Approximate values from a learned model (not simulated directly):

At the ML-r²SCAN+rVV10 and HSE06 level, TlCu(CrO4)(OH) [P21/m] shows an electronic contribution to the dielectric constant of 4.61.
At the ML-r²SCAN level, As8 Co1 Pd3 [P2/m] shows a plasma energy of 3.34 eV.
According to ML-r²SCAN+U, Co2 O24 Sn1 Ta6 Ti3 [P4/n] has a formation energy per atom of -2.90 eV atom⁻¹.
According to ML-r²SCAN with HSE06 band edges, Cl on O's site in SrWO4 [I41/a] (remark: further charges may be stable) has a trap level Et − Ev (0/−1) of 5.30 eV.
According to ML-r²SCAN+rVV10, Co1 S2 Zn1 [P-4m2] has a hole effective mass of 1.65 m0.
At the ML-r²SCAN level, Ba5 F1 O12 V3 [P63/m] shows a hole effective mass of 15.6 m0.
At the ML-r²SCAN+U level, the (310) facet of Mn1 O4 Sc2 [Fd-3m] shows a surface energy γ of 1.52 J m-2.
According to ML-r²SCAN, B7 Bi3 Ga14 O36 [P21/c] has a r2SCAN electronic dielectric constant of 3.78.